Machine-learning estimates, not calculations

Compound; Functional; Remark; Work of separation [J m⁻²]
CuPd(110) on LaPO4(001) (monazite structure); ML-r2SCAN+rVV10; this method failed a lab check: a work of adhesion's change between two substrates; 0.89
orthorhombic Y4C5(010) deposited on hexagonal Mg(0001); ML-r2SCAN+rVV10; -; 1.72
tetragonal SnO2(110) deposited on rhombohedral Y6WO12(01-12); ML-r2SCAN+rVV10; -; 1.42
tetragonal Pt2Si(112) deposited on trigonal CaMg2Sb2(0001); ML-r2SCAN+rVV10; this method failed a lab check: work of separation; 1.66
Fm-3m Ag(111) on P-43m Cu3NbS4(100); ML-r2SCAN+rVV10; this method failed a lab check: work of separation; 0.9
hexagonal Ti2InN(0001) deposited on tetragonal MnPd(110); ML-r2SCAN+rVV10; -; 4.1
C11b TaNi2(110) deposited on MgCu2-type ZrW2(100); ML-r2SCAN+rVV10; -; 4.59
Pm-3m ScPd3(100) on Fd-3m LaPt2(110); ML-r2SCAN+rVV10; -; 3.01
tetragonal InGaP2(112) [zincblende (110)] deposited on cubic CsPbF3(110); ML-r2SCAN+rVV10; -; 0.56
Pm-3m NbIr3(110) on Fm-3m YP(100); ML-r2SCAN+rVV10; -; 3.28
cubic SrPd2(111) deposited on L12 ThRh3(100); ML-r2SCAN+rVV10; -; 2.62
Nb(110) on a Mo2C(101) (ζ-Fe2N type) substrate; ML-r2SCAN+rVV10; this method has passed no lab check, and failed one on pairs that react; 4.65
P63/mmc Ta4AlC3(0001) on Im-3m V(110); ML-r2SCAN+rVV10; -; 5.47
CsCl-type HoMg(100) deposited on orthorhombic Ir2Si(001); ML-r2SCAN+rVV10; -; 4.11
monoclinic Lu2WO6(100) deposited on cubic LaN(100); ML-r2SCAN+rVV10; -; 1.47
P63/mmc Co(0001) on I4/mcm Co2B(101); ML-r2SCAN+rVV10; -; 4.07